# Values estimated by a neural network for possibly hypothetical materials (not simulated directly)

With ML-r2SCAN+rVV10 with HSE06 band edges, we obtain for a Mg monovacancy (V(Mg)) in MgSr2P2 (space group No. 36) (at the defect's most favorable μ limit) (remark: further charges may be stable) a midgap formation energy of 1.74 eV.
Calculations on RuScSr4O8 (space group No. 65) with ML-r2SCAN and HSE06 yield an electronic contribution to the dielectric constant of 4.39.
Calculations on Mn3GeSe6 (space group No. 206) with ML-r²SCAN yield an estimated bandgap energy of 0.00 eV.
Calculations on Ca6Sn3As2PCl9 (space group Pm) with ML-r2SCAN+rVV10 yield a hole effective mass of 0.317 m0.
With ML-r²SCAN, we obtain for melt-quenched amorphous SiAlON (19.4 at.% Si, 17.9 at.% Al, 56.4 at.% O and 6.3 at.% N) (remark: a learned potential made the glass) an estimated electronic band gap taking tail states into account of 3.88 eV.
Calculations on the (001) surface of YFeNi (space group Imma) with ML-r²SCAN yield a WF of 3.29 eV.
Calculations on the RuSi3O8(0 0 1) surface (space group No. 71) with ML-r²SCAN yield an E_ads of CO (r2SCAN) of -1.12 eV.
With ML-r²SCAN, we obtain for the Co2GdB2(1 0 0) surface (space group No. 139) a WF of 3.63 eV.
With ML-r2SCAN+rVV10, we obtain for MgZn2Te5 (space group Imm2) an estimated bandgap energy of 0.80 eV.
Calculations on a neutral Cl monovacancy (V(Cl)) in Ag4RbCl7 (space group No. 71) (Cl-rich chemical potentials) with ML-r2SCAN+rVV10 yield a ΔEf of 0.93 eV.
Calculations on GaAg2Sr (space group No. 166) with ML-r²SCAN yield a ΔEf of -0.27 eV/atom.
Calculations on the β-Al0.5In0.25Ga1.25O3/β-AlGaO3 heterojunction on a (−201) β-In0.5Ga1.5O3 substrate with an ML model of a dielectric-dependent hybrid with spin–orbit coupling (remark: this method failed a lab check) yield a ΔEv (first layer relative to the second layer) of 0.25 eV.
Calculations on Al5ZnEr (space group No. 123) with ML-r²SCAN (remark: 4f levels left out) yield an estimated bandgap energy of 0.00 eV.
With ML-r²SCAN, we obtain for MoSeCl (space group P-1) a bulk elastic modulus of 33.5 GPa.
Calculations on NpTa3N4O4 (space group P-1) with ML-r2SCAN+rVV10 yield a me* of 2.8 m0.
With an ML model of the study of a defect (r2SCAN+rVV10, against HSE06's band edges, with one trapped carrier's self-interaction removed), we obtain for vanadium on the Mg site in MgSe (space group No. 194) (remark: further charges may be stable) a formation energy of the defect with the Fermi level at mid-gap, under growth conditions that favour it of 0.39 eV.